Predictions of a model fitted to DFT (not first-principles results):

Zr6Hf12Y2La4N3 in No. 43 / ML-DFT-r2SCAN / plasma frequency 2.06 eV